Estimated by a model fitted to DFT

monoclinic zirconium tritelluride (001)/orthorhombic molybdenum trioxide (100) by ML-r2SCAN+rVV10 (remark: this method failed a lab check: work of separation) => work per unit area to separate the interface into two free surfaces 0.3 J m⁻²
sulvanite-type copper vanadium selenide (110)/cubic silicon(100) by ML-r2SCAN+rVV10 => work per unit area to separate the interface into two free surfaces 1.13 J m⁻²
Ruddlesden-Popper Ba2ZrS4(001)/cubic tin telluride (110) by ML-r2SCAN+rVV10 => work per unit area to separate the interface into two free surfaces 0.45 J m⁻²
β-Ta2N(0001)/hexagonal niobium diboride (10-11) by ML-r2SCAN+rVV10 => work per unit area to separate the interface into two free surfaces 5.21 J m⁻²